Estimates for ideal, clean interfaces

formula, method, remark, result
PbClF(001) [P4/nmm] deposited on BaO2(001) [I4/mmm], surrogate r2SCAN+rVV10, -, ideal work of separation (W_sep) 0.33 J/m²
Pnma Ni2Ge(100) on Pm-3m ErMg(110), surrogate r2SCAN+rVV10, -, ideal work of separation (W_sep) 3.17 J/m²
P42/n Zr3Si(100) on Fm-3m NaCl(100), surrogate r2SCAN+rVV10, this method failed a lab check: work of separation, ideal work of separation (W_sep) 0.83 J/m²
P21212 Pd7Se4(100) on I4/mmm TiGa3(001), surrogate r2SCAN+rVV10, -, ideal work of separation (W_sep) 2.88 J/m²
P63/mmc Mg(10-10) on I4/m CsAgO(100), surrogate r2SCAN+rVV10, this method failed a lab check: work of separation, ideal work of separation (W_sep) 0.6 J/m²
Cmcm CaTi2O4(001) on R-3m PtCoO2(11-20), surrogate r2SCAN+rVV10, -, ideal work of separation (W_sep) 3.14 J/m²
NbRh3(111) [Pm-3m] deposited on Nb(110) [Im-3m], surrogate r2SCAN+rVV10, -, ideal work of separation (W_sep) 4.96 J/m²
LaAlO3(10-14) [R-3c] deposited on YAlO3(001) [Pnma], surrogate r2SCAN+rVV10, -, ideal work of separation (W_sep) 3.79 J/m²
K(110) [Im-3m] deposited on Cu2SnTe3(101) [Imm2], surrogate r2SCAN+rVV10, -, ideal work of separation (W_sep) 0.88 J/m²
Pm-3n W(100) on P63/mcm Ta5N6(10-10), surrogate r2SCAN+rVV10, -, ideal work of separation (W_sep) 5.4 J/m²
interface between Pt3Sn(111) and molybdenum disilicide-structured WSi2(110), surrogate r2SCAN+rVV10, "this method has passed no lab check, and failed one on pairs that react", separation work 3.62 J/m²
Pa-3 PdAs2(100) on I41md NbAs(001), surrogate r2SCAN+rVV10, -, ideal work of separation (W_sep) 3.26 J/m²